Approximate values from a learned model for known or invented materials (not calculations)

When MnFePd₆ (P4/mmm) is calculated with ML-r²SCAN (remark: without LO-TO splitting), the highest phonon wavenumber at q = 0 (without LO–TO splitting) is 227 1/cm.

We ran ML-r2SCAN+rVV10 on AgSn2Sb3 (Cc) (remark: without LO-TO splitting) and found that its highest phonon wavenumber at q = 0 (without LO–TO splitting) is 193 1/cm.

When C₂₆H₃₆N₂O₄ (P2₁) is calculated with ML-r2SCAN+rVV10 (remark: without LO-TO splitting), the highest phonon wavenumber at q = 0 (without LO–TO splitting) is 3282 1/cm.

We ran ML-HSE on Ca₂MoSe₄ (Pbca) (remark: without LO-TO splitting) and found that its highest phonon wavenumber at q = 0 (without LO–TO splitting) is 294 1/cm.

When Na2CdSiTe2S2 (C2) is calculated with ML-HSE (remark: without LO-TO splitting), the highest phonon wavenumber at q = 0 (without LO–TO splitting) is 505 1/cm.

When Li2ZrTeO6 (R3) is calculated with ML-r²SCAN (remark: without LO-TO splitting), the highest phonon wavenumber at q = 0 (without LO–TO splitting) is 802 1/cm.

When Hg4Ti3Ge3O16 (P1) is calculated with ML-r²SCAN (remark: without LO-TO splitting), the highest phonon wavenumber at q = 0 (without LO–TO splitting) is 843 1/cm.

We ran ML-r²SCAN on CuZnCr2O8 (P1) (remark: without LO-TO splitting) and found that its highest phonon wavenumber at q = 0 (without LO–TO splitting) is 1005 1/cm.

When Ga₃Ni₂ (Fmm2) is calculated with ML-r²SCAN (remark: without LO-TO splitting), the highest phonon wavenumber at q = 0 (without LO–TO splitting) is 283 1/cm.

When Cs₂TeS₄ (Pnma) is calculated with ML-r2SCANh (remark: without LO-TO splitting), the highest phonon wavenumber at q = 0 (without LO–TO splitting) is 447 1/cm.

We ran ML-r²SCAN on RbLiWO₄ (Cc) (remark: without LO-TO splitting) and found that its highest phonon wavenumber at q = 0 (without LO–TO splitting) is 964 1/cm.

When Ca₂Ti₃O₈ (C2/m) is calculated with ML-r²SCAN (remark: without LO-TO splitting), the highest phonon wavenumber at q = 0 (without LO–TO splitting) is 699 1/cm.

We ran ML-r2SCAN+rVV10 on Rb9As2PSe9 (Pmmm) (remark: without LO-TO splitting) and found that its highest phonon wavenumber at q = 0 (without LO–TO splitting) is 392 1/cm.

When Rb₁₆Sn₁₆Te₃O₂₁ (Fmm2) is calculated with ML-r²SCAN (remark: without LO-TO splitting), the highest phonon wavenumber at q = 0 (without LO–TO splitting) is 685 1/cm.

We ran ML-r²SCAN on Zn₂Sn₂As₃P (P1) (remark: without LO-TO splitting) and found that its highest phonon wavenumber at q = 0 (without LO–TO splitting) is 321 1/cm.

We ran ML-r²SCAN on CoIr₂Si₆ (C222) (remark: without LO-TO splitting) and found that its highest phonon wavenumber at q = 0 (without LO–TO splitting) is 439 1/cm.

When PmFe4Ge7O19 (P21) is calculated with ML-r2SCAN+U (remark: without LO-TO splitting), the highest phonon wavenumber at q = 0 (without LO–TO splitting) is 874 1/cm.

We ran ML-r2SCAN+rVV10 on LaSeCl (Pnma) (remark: without LO-TO splitting) and found that its highest phonon wavenumber at q = 0 (without LO–TO splitting) is 230 1/cm.

When FeBeSi (I4mm) is calculated with ML-r²SCAN (remark: without LO-TO splitting), the highest phonon wavenumber at q = 0 (without LO–TO splitting) is 631 1/cm.

When CsDyZnSe₃ (Cmcm) is calculated with ML-r2SCAN+rVV10 (remark: without LO-TO splitting), the highest phonon wavenumber at q = 0 (without LO–TO splitting) is 231 1/cm.

When RaSrSm₄Ni₂O₁₀ (Pm) is calculated with ML-r2SCAN+U (remark: without LO-TO splitting), the highest phonon wavenumber at q = 0 (without LO–TO splitting) is 659 1/cm.

We ran ML-r2SCAN0 on Rb₃ReO₅ (P1̄) (remark: without LO-TO splitting) and found that its highest phonon wavenumber at q = 0 (without LO–TO splitting) is 936 1/cm.

When AgAsS₂O₈ (R3̄) is calculated with ML-r2SCANh (remark: without LO-TO splitting), the highest phonon wavenumber at q = 0 (without LO–TO splitting) is 1245 1/cm.

When LuFe₂O₄ (Pm) is calculated with ML-r2SCAN+U (remark: without LO-TO splitting), the highest phonon wavenumber at q = 0 (without LO–TO splitting) is 636 1/cm.

We ran ML-r2SCAN+U on Cs₂CoP₄O₁₂ (P2₁/c) (remark: without LO-TO splitting) and found that its highest phonon wavenumber at q = 0 (without LO–TO splitting) is 1313 1/cm.

We ran ML-r2SCAN+U+rVV10 on Mn4SiO4(TeO3)Cl2 (P21/m) (remark: without LO-TO splitting) and found that its highest phonon wavenumber at q = 0 (without LO–TO splitting) is 994 1/cm.

When NaAgSiF₆ (Pna2₁) is calculated with ML-r2SCAN+rVV10 (remark: without LO-TO splitting), the highest phonon wavenumber at q = 0 (without LO–TO splitting) is 782 1/cm.

When V6RhAl (Pm-3) is calculated with ML-r²SCAN (remark: without LO-TO splitting), the highest phonon wavenumber at q = 0 (without LO–TO splitting) is 375 1/cm.

When Li₅Ti₄Nb₅SiO₂₅ (P1) is calculated with ML-r²SCAN (remark: without LO-TO splitting), the highest phonon wavenumber at q = 0 (without LO–TO splitting) is 1008 1/cm.

When Li₂Mg₃Nb₃Ga₂O₇ (P222₁) is calculated with ML-r²SCAN (remark: without LO-TO splitting), the highest phonon wavenumber at q = 0 (without LO–TO splitting) is 709 1/cm.

We ran ML-PBE0 on BaNi₇Ga₄Nb₄O₂₄ (P3m1) (remark: without LO-TO splitting) and found that its highest phonon wavenumber at q = 0 (without LO–TO splitting) is 844 1/cm.

We ran ML-r2SCANh on C12H9Cl2N5OZn2 (C2/c) (remark: without LO-TO splitting) and found that its highest phonon wavenumber at q = 0 (without LO–TO splitting) is 3391 1/cm.